Machine-learning estimates for real and hypothetical materials

ML-HSE06 gives a chlorine-on-oxygen substitution (Cl_O) in O4ScV (space group Cmcm, no. 63) (remark: further charges may be stable) a (+/0) donor level above the valence band of 2.97 eV.
ML-r²SCAN gives Nb3Sc2Ti2 (space group P-4m2, no. 115) a B0 of 104 GPa.
ML-r²SCAN gives the AlIn2Y3(201) surface (space group Cmmm, no. 65) a vacuum work function of 3.58 eV.
ML-r²SCAN+rVV10 gives amorphous Si86Hf9Cu5 oxide (remark: a learned potential made the glass) an E-modulus of 68 GPa.
ML-r²SCAN gives LaPt5 (space group P6/mmm) (remark: without LO-TO splitting) a maximum zone-center phonon frequency (no LO-TO splitting) of 220 cm-1.
ML-r²SCAN gives a-SiO2/(Y,Ho)Ox/a-HfO2 (Y:Ho = 75:25 in the interlayer) (remark: a learned potential made the glass; this method failed a lab check; the HfO2 is largely crystalline) a threshold voltage shift of -0.377 V.
ML-r²SCAN gives Ga2N5SSc5Se2 (space group C2/m, no. 12) an electronic part of the relative permittivity (εel) of 7.64.
ML-r²SCAN predicts that AuLaMg2Sn (space group I4mm, no. 107) has a predicted bandgap of 0.00 eV.